film of aluminum(001) on calcium zirconate (001) / ML-r²SCAN+rVV10 (remark: this method failed a lab check) / work of separation: 1.32 J/m²
RuIn3(321) surface (space group Pm-3n) / ML-r2SCAN meta-GGA / work function: 4.11 eV
film of CuPd(110) on corundum-type alumina(01−12) / ML-r²SCAN+rVV10 with HSE06 band edges / electron barrier: 4.45 eV
Zn4Mg8S3O9 (space group Cm), temperature: 300 / ML-r2SCAN meta-GGA / mean lattice thermal conductivity with one isotope of each element at 300 K by the Boltzmann equation in r2SCAN: 14.9 W/(m K)
film of rhodium(111) on lead fluoride (111) / ML-r²SCAN+rVV10 with HSE06 band edges / electron barrier: 2.69 eV
Bi2Sn3As6 (space group R-3m), arsenic hopping between interstitial positions, path: the easiest / ML-r²SCAN+rVV10 on a learned potential's paths / migration barrier: 0.56 eV
Ag6Zr8SbBr24 (space group C2/c), (100) surface / ML-r2SCAN meta-GGA / ionization energy: 4.46 eV
Hf5PtMg6Br36 (space group P321) / ML-HSEsol / predicted band gap: 2.97 eV
tantalum monoboride (010) [Cmcm]/lanthanum tantalate (100) [P21/c] junction / ML-r²SCAN+rVV10 (remark: this method failed a lab check) / work of separation: 2.03 J/m²
monolayer MoSe2 on TaSe2 / ML-r²SCAN+rVV10 / unrelaxed work of separation: 0.32 J/m²
Ti6C2N (space group P42/mnm) / ML-r2SCAN meta-GGA / plasma frequency: 3.44 eV
interface of germanium with Si0.5Ge0.5 on GaAs(001) / ML-HSE06 with spin–orbit coupling (remark: this method failed a lab check) / hole barrier from the first layer into the second: 0.35 eV
Ni14MnGe (space group P4/mmm) / ML-r2SCAN meta-GGA / plasma frequency: 4.45 eV
a-Zr0.6Hf0.4O2/ML molybdenum diselenide / ML-r²SCAN with hybrid band edges (remark: a learned potential made the glass; this method failed a lab check) / electron barrier: 1.58 eV
tungsten digermanide/AlGaN2(10-10) interface / ML-r²SCAN with HSE06 band edges (remark: this method failed a lab check) / electron barrier: 1.56 eV
ZnInIr2Co2V2 (space group P-4m2) / ML-r2SCAN meta-GGA / shear modulus: 71 GPa
bilayer of MgAl2Se4 / ML-r²SCAN+rVV10 (remark: this method failed a lab check) / work of separation: 0.234 J/m²
Ta5B6 on ZnO(0001) / ML-r²SCAN with HSE06 band edges (remark: this method failed a lab check) / electron barrier: -0.55 eV
IrP3 (space group Im-3), sulfur-for-phosphorus substitution, growth conditions most conducive to defect formation / ML-r²SCAN with HSE06 band edges (remark: further charges may be stable) / formation energy with Fermi level in mid gap: 0.90 eV
bilayer of TaRhS4 / ML-r²SCAN+rVV10 (remark: this method failed a lab check) / work of separation: 0.332 J/m²
Ge–Te–Se glass (40 at.% Ge, 28 at.% Te and 32 at.% Se) / ML-r²SCAN with HSE06's shift (remark: a learned potential made the glass; this method failed a lab check) / predicted Tauc gap: 0.73 eV
TiNbTaOx glass (Ti:Nb:Ta = 36:36:28) / ML-r²SCAN+rVV10 (remark: a learned potential made the glass) / density: 5.20 g/cm³
Ba in Ti at 800 K / ML-r2SCAN meta-GGA / free energy of segregation to grain boundaries: -0.59 eV
PBWMgOx glass (P:B:W:Mg = 58:25:13:4) / ML-r2SCAN meta-GGA (remark: a learned potential made the glass) / static dielectric constant: 5.79